formula; symmetry; method; CBM effective mass [mₑ]
Yb4Np2Al2CuO16; I-42d; ML-r2SCAN+U; 24.0
Cd₃As₃H₁₀C₆Cl₇; No. 160; ML-r2SCAN+rVV10; 0.91
CsK₂RbTe₂Pd₂O₁₀; No. 4; ML-r2SCAN; 3.7
Rb₈AuI₄Br₃; No. 71; ML-r2SCAN+rVV10; 0.91
Rb₂ZrAs₂; No. 72; ML-r2SCAN+rVV10; 1.31
C₈H₂Fe₂N₁₂O; No. 15; ML-r2SCAN+rVV10; 11.3
CsKWO4; C2/c; ML-r2SCAN; 0.66
O₁₂H₁₆BN₆CaS₃; No. 2; ML-r2SCAN+rVV10; 1.04
BaBeBr₆; No. 145; ML-r2SCAN+rVV10; 4.4
yttrium formate; No. 229; ML-r2SCAN+U; 1.65
Mg₈Be₂Se₅S₅; No. 82; ML-r2SCAN+rVV10; 0.30
Li₄Al₃CoSbRhO₁₂; No. 2; ML-r2SCAN; 7.8
calcium metaborate; No. 60; ML-r2SCAN; 0.55
C₁₀H₁₂Mg₂N₂O₁₀; No. 14; ML-r2SCAN+rVV10; 7.7
Cs2TlU3O12; P21; ML-r2SCAN; 21.9
(PO)₂(SO₃)₃; No. 14; ML-r2SCAN; 5.6
CoIn2GeO6; R3; ML-r2SCAN+U; 0.255
C₉H₁₂BIO₅; No. 2; ML-r2SCAN+rVV10; 5.8
LiScBr₄; No. 123; ML-r2SCAN; 1.58
Fr₂CdS₂; No. 72; ML-r2SCAN+rVV10; 0.258
C₁₃H₁₃BrN₂O₅; No. 4; ML-r2SCAN+rVV10; 9.5
Si₆H₁₂CaO₁₂Zn; No. 15; ML-r2SCAN+rVV10; 1.74
RbK₇Mg₂O₆; No. 12; ML-r2SCAN; 0.45
Li₂Pb₂Si₅O₁₃; No. 2; ML-r2SCAN; 1.28
Hg₃RuO₂F₆; No. 164; ML-r2SCAN+rVV10; 3.1
Sr₃Ca₃MgCdBr₁₆; No. 59; ML-r2SCAN+rVV10; 0.53
C₁₁H₈F₇N₂O₃PS; No. 7; ML-r2SCAN+rVV10; 7.4
Mg₂Si₂AsP₃; No. 5; ML-r2SCAN; 0.36
C12H11ClN4O2Bi; C2/m; ML-r2SCAN+rVV10; 5.1
Pm₃AgSiSe₇; No. 173; ML-r2SCAN+rVV10; 0.76
NaAuSe₂; No. 63; ML-r2SCAN; 0.44
Zr₇MoPd₁₄S₃O₄₂; No. 44; ML-r2SCAN+rVV10; 1.38